Estimated by a model fitted to DFT

{"compound": "zinc-blende GaAs", "system": "Sr substituting for Ga in the first coordination shell of As at a site normally held by Ga", "method": "ML-predicted HSE06", "binding energy of the complex formed via As_Ga(0) + Sr_Ga(-1) → As_Ga–Sr_Ga(-1) [eV]": 0.28}
{"compound": "c-Si", "system": "nearest-neighbor pair of interstitial Na and a Cr atom at an interstitial site", "method": "ML-HSE06", "energy lowering upon pairing, Cr_i(+1) + Na_i(+1) → Cr_i–Na_i(+2) [eV]": -0.18}
{"compound": "BAs", "system": "+3 state of La_B + V_B complex, zinc-blende", "method": "surrogate r2SCAN", "long-range migration barrier [eV]": 4.15}
{"compound": "Hf0.5Zr0.5O2 in hafnia's polar orthorhombic form, with Hf and Zr in alternate (001) planes", "system": "first-neighbour pair formed by substitutional Mg on the Zr site and the Re_Zr substitutional defect", "method": "ML-HSE06", "remark": "shallow levels aren't counted", "-4/-5 ionization level above the VBM [eV]": 5.39}